{"compound": "C16H10N4O2", "space_group": "P-1", "method": "ML-r2SCAN+rVV10", "electron band mass [mₑ]": 4.6}
{"compound": "Ta4GaGe6WO24", "space_group": "P2_1/m", "method": "ML-r²SCAN", "estimated energy gap [eV]": 0.40}
{"compound": "MnSb3Al2As6", "space_group": "R3", "method": "ML-r²SCAN", "shear modulus G [GPa]": 25.0}
{"compound": "MoS2 monolayer/Cu3Au (111) interface", "method": "ML-r2SCAN+rVV10", "unrelaxed work of separation W_sep [J m⁻²]": 0.84}
{"compound": "Zn3Bi2SbTe5Se6", "space_group": "Pm", "method": "ML-r2SCAN+rVV10", "ΔE_f [eV per atom]": -0.35}
{"compound": "V2O3C", "space_group": "P41212", "method": "ML-r2SCAN+rVV10", "shear modulus G [GPa]": 69}
{"compound": "Ca4P6O19", "space_group": "P-1", "system": "Cl_{O}, in the growth that favours it most", "method": "ML-r2SCAN with HSE06 band edges", "remark": "further charges may be stable", "formation energy for E_F in the middle of the band gap [eV]": 1.72}
{"compound": "interface between a-Hf0.6Pr0.4O1.31N0.33 and GaN", "method": "ML-r2SCAN with hybrid band edges", "remark": "a learned potential made the glass; this method failed a lab check; 4f levels left out", "CBO (Hf0.6Pr0.4O1.31N0.33 relative to GaN) [eV]": 1.39}
{"compound": "scandium arsenide (Sc2As)", "space_group": "Ccce", "method": "ML-r²SCAN", "resistivity ρ at 300 K [μΩ-cm]": 67}
{"compound": "scandium zirconium nitride (ScZr5N6)", "space_group": "C2/m", "system": "(131) facet", "method": "ML-RPBE", "RPBE-calculated adsorption energy E_ads for CO [eV]": -0.68}
{"compound": "ThTeS", "space_group": "P-62m", "system": "neutral S vacancy, S-rich", "method": "ML-r2SCAN+rVV10", "formation energy [eV]": 3.88}
{"compound": "Al2Ga10Fe2Ag4Au3", "space_group": "P3m1", "method": "ML-r²SCAN", "bare plasma frequency ω_pl [eV]": 3.84}
{"compound": "amorphous Fe74P12Si14", "method": "ML-r²SCAN", "remark": "a learned potential made the glass", "formation energy [eV per atom]": -0.12}
{"compound": "HfZr2Zn3N6", "space_group": "Pmmm", "method": "ML-r²SCAN", "m_h* [mₑ]": 0.65}
{"compound": "ZnNiGaO4", "space_group": "C2/c", "method": "ML-r2SCAN+U", "ΔE_f [eV per atom]": -1.64}
{"compound": "CoPd3Zn4", "space_group": "R-3", "method": "ML-r²SCAN", "ΔE_f [eV per atom]": -0.38}